formula & space group & functional & result \\
\hline
LaTa$_{2}$Fe$_{9}$(0001) & R-3m & ML-r²SCAN & NH$_{3}$ adsorption energy (r2SCAN) -1.0 eV \\
Al$_{2}$SiGeO$_{7}$ & C2/m & ML-HSE06 & predicted band gap 6.0 eV \\